# Properties predicted by machine learning (not first-principles results)

Q: What does ML-DFT-r2SCAN give for a neutral As vacancy in SrTe4As12 [Im-3] (As-rich)?
A: The E_form is 0.57 eV.

Task: estimate the ML-r2SCAN+rVV10 result for Al2Sr3P4 [Pnnm].
Answer: predicted bandgap energy 1.18 eV